ZnInAsTe in Pca2₁, (1 0 0) slab, from the bulk band edges by ML-r2SCAN+rVV10 -> valence band maximum below the vacuum level 5.2 eV
Zn0.875Cd0.125S0.625Te0.375/In0.375Ga0.625As on GaAs(001) by ML-HSE06 with spin–orbit coupling (remark: this method failed a lab check) -> valence band discontinuity ΔEv (positive if higher in Zn₀.₈₇₅Cd₀.₁₂₅S₀.₆₂₅Te₀.₃₇₅) -0.5 eV
Sc9Ir2Ru4 in Ama2 by ML-r2SCAN+rVV10 -> ΔHf -0.6 eV per atom
amorphous Fe₀.₅₉Si₀.₂Y₀.₁₁Zr₀.₁ by ML-r2SCAN (remark: a learned potential made the glass; the modulus is about 15% above a fully relaxed glass's) -> Young modulus 115 GPa